Estimated by a model fitted to DFT

CoAl(110) bonded to VB(111) (CrB type); ML-r2SCAN+rVV10 (remark: this method has passed no lab check, and failed one on pairs that react); work of separation: 4.55 J/m²
Pd3Sn(111)/ScAl3(100) stack; ML-r2SCAN+rVV10; work of separation: 3.23 J/m²
KAuO2(010)/LiAlSi(110) stack; ML-r2SCAN+rVV10; work of separation: 0.57 J/m²
Sm2O2Se(01-11)/KO(110) stack; ML-r2SCAN+rVV10; work of separation: 0.8 J/m²
TiTe2(0001)/ZnPdF6(12-32) stack; ML-r2SCAN+rVV10 (remark: this method failed a lab check: work of separation); work of separation: 0.48 J/m²
Pt3Ge2(100)/YTaO4(010) stack; ML-r2SCAN+rVV10 (remark: this method failed a lab check: work of separation); work of separation: 0.87 J/m²
P42/nmc Nb4O5(101) on Pm-3m NbO(100); ML-r2SCAN+rVV10; work of separation: 2.89 J/m²
Ni3Sn4(001)/RuAl(110) stack; ML-r2SCAN+rVV10; work of separation: 3.14 J/m²
Fe(111)/LaPb3(111) stack; ML-r2SCAN+rVV10; work of separation: 2.18 J/m²
Ta2Ni(110)/ScPO4(110) stack; ML-r2SCAN+rVV10 (remark: this method failed a lab check: work of separation); work of separation: 1.67 J/m²
HoRh(110)/monoclinic BiVO4(11-1) stack; ML-r2SCAN+rVV10 (remark: this method failed a lab check: work of separation); work of separation: 2.48 J/m²
MgGeP2(001)/AlGaAs2(100) [zincblende (110)] stack; ML-r2SCAN+rVV10; work of separation: 1.57 J/m²
TiAl3(112)/LaRh(010) stack; ML-r2SCAN+rVV10; work of separation: 2.05 J/m²
PtAl(111)/Mo(111) stack; ML-r2SCAN+rVV10; work of separation: 4.51 J/m²
CaHCl(001)/RbF(100) stack; ML-r2SCAN+rVV10; work of separation: 0.22 J/m²
cubic BN(111)A/CaCO3(0001) stack; ML-r2SCAN+rVV10; work of separation: 1.64 J/m²